At the ML-r²SCAN level, Li3OBr [Pm-3m, no. 221] shows a formation energy of -1.84 eV per atom. According to ML-r²SCAN, NiAl3Ge3 [P4/nmm] has a formation energy of -0.07 eV per atom. According to ML-r²SCAN, Ba15ZnO4F24 [Cm, no. 8] has a formation energy of -3.79 eV per atom. According to ML-r²SCAN, CsK2YNb2O8 [P-3m1, no. 164] has a formation energy of -2.85 eV per atom.